{"compound": "β-Ga2O3/β-AlGaO3 on β-Sc2O3(−201)", "method": "an ML model of a dielectric-dependent hybrid + spin-orbit coupling", "remark": "this method failed a lab check", "conduction band offset of β-AlGaO3 with respect to β-Ga2O3 [eV]": 0.93}
{"compound": "amorphous SiO2 covered by largely disordered AgRe", "method": "ML-DFT-r2SCAN", "remark": "a learned potential made the glass", "work of separation W_sep without relaxation [J/m²]": 0.43}
{"compound": "Pd3Sn/ZnSe(001)", "method": "ML-DFT-r2SCAN", "interfacial energy [J/m²]": 0.97}
{"compound": "Pa-3 FeS2(100) on Pbcn CaNb2O6(010)", "method": "ML-r2SCAN+rVV10", "remark": "this method failed a lab check", "separation work [J/m²]": 1.23}
{"compound": "amorphous Si0.43Mg0.38La0.19O1.525", "method": "ML-DFT-r2SCAN", "remark": "a learned potential made the glass", "formation energy [eV per atom]": -3.12}
{"compound": "CaAl", "space_group": "P4/mmm, no. 123", "system": "(101) face", "method": "ML-RPBE", "Ead of H using RPBE [eV]": -0.50}
{"compound": "NaAl4Ge3O14", "space_group": "Pnnm", "method": "ML-DFT-r2SCAN", "mh* [m_0]": 6.5}
{"compound": "CaSiO3", "space_group": "C2/c, no. 15", "system": "B_i defect", "method": "an ML model of the study of a defect (r2SCAN, against HSE06's band edges)", "remark": "further charges may be stable", "E_form (mid-gap Fermi level, growth conditions favoring the defect) [eV]": 1.90}
{"compound": "hexagonal WSe2(0001)/tetragonal CuGaSe2(101)", "method": "ML-r2SCAN+rVV10 with HSE06 band edges", "valence band offset of WSe2 with respect to CuGaSe2 [eV]": 0.36}
{"compound": "film of Ga(010) on LaScO3(010)", "method": "ML-r2SCAN+rVV10 with HSE06 band edges", "Schottky barrier height for electrons [eV]": 2.60}
{"compound": "Ti3ON", "space_group": "R3c, no. 161", "method": "ML-DFT-r2SCAN", "bulk modulus K [GPa]": 225}
{"compound": "amorphous Zr0.46Ta0.3Hf0.24O2.15", "method": "ML-r2SCAN+rVV10", "remark": "a learned potential made the glass", "formation energy [eV per atom]": -3.47}
{"compound": "Pu3Ni20B6", "space_group": "Fm-3m", "method": "ML-DFT-r2SCAN", "intrinsic resistivity at 300 K [μΩ·cm]": 55}
{"compound": "monolayer arsenene on a Td-WTe2 electrode", "method": "ML-r2SCAN+rVV10 with HSE06 band edges", "remark": "this method failed a lab check", "Schottky barrier height for electrons [eV]": 1.18}
{"compound": "Sr2NaNpO6", "space_group": "C2/m", "method": "ML-DFT-r2SCAN", "mh* [m_0]": 3.5}
{"compound": "monolayer ZrSe2 on a PtTe electrode", "method": "ML-r2SCAN+rVV10", "ideal work of separation (unrelaxed) [J/m²]": 0.30}